Estimates, from a fitted model

# ML-estimated E_g [eV]; ML-estimated formation enthalpy [eV/at.]; ML-estimated atomic volume [Å³]
C3H10PBr [Pnma], 5.90 -0.20 11.46
K3Bi2Cl9 (potassium bismuth chloride), 3.07 -1.56 30.4
In2SnS (indium tin sulfide), 0.45 -0.30 29.3
Ta4N3Cl11, 2.64 -1.41 23.9
PbTa2Ge2O11, 3.46 -2.27 12.49
La0.26Y0.74H3 (lanthanum yttrium hydride), 2.34 -0.62 10.19
Sr0.8Ca0.2O (strontium calcium oxide), 5.56 -3.11 16.33
BaS2.98Se0.02, 2.50 -1.30 24.8